Task: estimate the ML-r²SCAN+U result for VFeAs3HO11 in P21.
Answer: mean electron effective mass 17.8 m_e

Q: What does ML-r²SCAN+U give for La1 O6 V2 Y1 in Pmc2$_{1}$?
A: The mean electron effective mass is 5.6 m_e.

Q: What does ML-r²SCAN+rVV10 give for PuS2Cl2 in C2/m?
A: The mean electron effective mass is 19.2 m_e.

Task: estimate the ML-r2SCAN result for BaNd6Be3Zn2O15 in P21/c.
Answer: mean electron effective mass 1.50 m_e

Task: estimate the ML-r2SCAN result for Ta2Ba2TeS6 in R-3m.
Answer: mean electron effective mass 0.38 m_e

Q: What does ML-HSE06 with spin-orbit coupling where it matters give for La2 Se4 Sn1 in C2/m (carriers: electrons)?
A: The mean electron effective mass is 0.57 m_e.

Task: estimate the ML-r2SCAN result for Ga2 S2 Se1 in Imm2.
Answer: mean electron effective mass 0.243 m_e

Q: What does ML-r2SCAN give for Br7 Hg3 K1 in Pm?
A: The mean electron effective mass is 0.42 m_e.

Q: What does ML-r²SCAN+rVV10 give for Cl1 H7 O1 Sn1 Sr3 in P2$_{1}$/c?
A: The mean electron effective mass is 0.82 m_e.

Q: What does ML-r2SCAN give for ordered BeGeAs$_{0.5}$P$_{1.5}$ in C2?
A: The mean electron effective mass is 0.38 m_e.

Q: What does ML-r²SCAN+rVV10 give for Ge3 Se1 Te2 in P6$_{3}$/mmc?
A: The mean electron effective mass is 0.160 m_e.

Task: estimate the ML-r²SCAN+U+rVV10 result for Cl4 F2 Nb1 Rb2 in C2/m.
Answer: mean electron effective mass 21.2 m_e

Q: What does ML-r²SCAN+rVV10, without spin-orbit coupling, over all directions give for Cu2 Mg1 S7 Si1 Y2 in I$\bar{4}$2m?
A: The mean electron effective mass is 0.72 m_e.

Q: What does ML-r²SCAN+rVV10 give for C$_{17}$H$_{17}$FO$_{2}$ in I$\bar{4}$?
A: The mean electron effective mass is 7.0 m_e.

Q: What does ML-r²SCAN+U+rVV10 give for Cl6 Mn1 Pb1 Sb1 in P2$_{1}$3?
A: The mean electron effective mass is 2.72 m_e.

Q: What does ML-r²SCAN+rVV10 give for O6 Sb1 Sc1 Zn2 in R3?
A: The mean electron effective mass is 0.36 m_e.